Properties predicted by machine learning for possibly hypothetical materials:

[ML-r²SCAN+rVV10] triclinic Cs4Na2Sn3H3I3Cl6 (No. 2): mean electron effective mass = 0.62 m_e
[ML-r²SCAN+rVV10] Th9Si3Se8S16 (P21): mean electron effective mass = 2.66 m_e